Estimates for ideal, clean interfaces

When Pna2₁ ZnSiN₂(010) with a R3̄c TeO₃(011̄2) overlayer is calculated with ML-r2SCAN+rVV10, the separation work is 3.19 J/m2.
When Pnma PtSi(100) on Fddd RuGa2(001) is calculated with ML-r2SCAN+rVV10 (remark: this method failed a lab check: work of separation), the separation work is 2.89 J/m2.
When P4/n SrBr₂(100) with an Im3̄m Ta(110) overlayer is calculated with ML-r2SCAN+rVV10 (remark: this method failed a lab check: work of separation), the separation work is 0.83 J/m2.
We ran ML-r2SCAN+rVV10 on Pa3̄ RuSe₂(100) with an I4₁/amd Mo₂N(001) overlayer (remark: this method failed a lab check: work of separation) and found that its separation work is 2.21 J/m2.
We ran ML-r2SCAN+rVV10 on Fm3̄m PtIn₂(111) with a P6/mmm LaCu₂(101̄1) overlayer and found that its separation work is 2.03 J/m2.
When P-6m2 TaN(10-10) on P63/mmc Er(10-10) is calculated with ML-r2SCAN+rVV10, the separation work is 3.55 J/m2.
When P3̄m1 TiSe₂(0001) with a Fm3̄m Pt(111) overlayer is calculated with ML-r2SCAN+rVV10, the separation work is 1.15 J/m2.
We ran ML-r2SCAN+rVV10 on P4/mbm RbAlF₄(001) with a Pm3̄n V₃Sb(110) overlayer (remark: this method failed a lab check: work of separation) and found that its separation work is 0.13 J/m2.
When Fm3̄m Ca(100) with an Ibam V₆Si₅(010) overlayer is calculated with ML-r2SCAN+rVV10, the separation work is 2.07 J/m2.
We ran ML-r2SCAN+rVV10 on Ibam SiSe₂(100) with a Fd3̄m MgAl₂O₄(111) overlayer and found that its separation work is 0.58 J/m2.
We ran ML-r2SCAN+rVV10 on Cmc21 Gd3GaO6(110) on Immm K2PtS2(001) and found that its separation work is 0.91 J/m2.
When Pm3̄m TbHg(110) with a P4₂/mnm RuO₂(110) overlayer is calculated with ML-r2SCAN+rVV10, the separation work is 4.13 J/m2.